Rough figures, taken from calculations and perturbed at random.

Applied to the F-Si pair (F_C–Si_C) in 4H-SiC, approximate HSE06 hybrid DFT gives the association energy (neutral defects, energy cost of separating the pair) as about 1.4 eV.
For an interfacial In_Ge or In_Si defect in the Si0.5Ge0.5/Si(001) heterostructure (incorporated dose: 1.69x10^14 at/cm2) (remark: the alloy is an ordered stand-in), we find the approximate r2SCAN meta-GGA energy at the Ge site in the second atomic layer of Si0.5Ge0.5 relative to the main interface site to be 0.10 eV.
Going by approximate HSE06 hybrid DFT, the total energy with the impurity replacing Si in the interior of Si minus that with it at the main interface site for an interfacial P_Ge or P_Si defect in the Si0.5Ge0.5/Si(111) heterostructure (incorporated dose: 1.95x10^14 at/cm2) (remark: the alloy is an ordered stand-in) should be about 0.0 eV.
Result for a crystalline Nb3Mo gate electrode on Al2O3 (remark: a learned potential made the glass), approximate r2SCAN meta-GGA level, rigid work of separation: about 2.7 J m-2.
We report the approximate HSE06 hybrid DFT (1+/0) level's depth below the conduction band minimum for a W dopant on a Hf site (W_Hf) in monoclinic HfO2 as 1.89 eV.
Estimated p-SBH for TiPdGe on GaN(0001) (remark: this method failed its lab check) (approximate r²SCAN with HSE06 band edges): 1.8 eV.
The valence band offset ΔE_v (positive if lower in InS) for I4/mcm Ba3SiO5(112) on Pnnm InS(100), according to approximate r²SCAN+rVV10 with HSE06 band edges, is about 1.12 eV.
Next is P migration by the vacancy mechanism in GaAs (F-43m, zinc-blende, on As's site, paired with a vacancy of As, charge +1), where approximate HSE06 hybrid DFT puts the migration barrier in all three dimensions at about 2.5 eV.
In the case of BaO-terminated BaTiO3(001) covered by Cr(110) (remark: the interface didn't stay intact), the n-SBH from approximate r²SCAN+rVV10 with HSE06 band edges is 0.78 eV.
Using approximate HSE06 hybrid DFT, we find that the association energy (neutral defects, energy cost of separating the pair) for Be on Ga's site next to C on As's site in CuAu-I ordered InGaAs2 (P-4m2, an ordered alloy) is about -0.21 eV.
Evaluating the diffusion activation energy for Re migration by the vacancy mechanism in Pt (Fm-3m, fcc, on Pt's site, paired with a vacancy of Pt) with approximate r2SCAN meta-GGA gives 3.1 eV.
Turning to Mn substituting for Al, Ga or In at the In0.5Al0.5P/In0.5Ga0.5P(001) interface (incorporated dose: 1.55x10^14 at/cm2), the approximate r2SCAN meta-GGA relative energy (In site in bulk-like In0.5Ga0.5P vs. main interface site) amounts to about 0.13 eV.
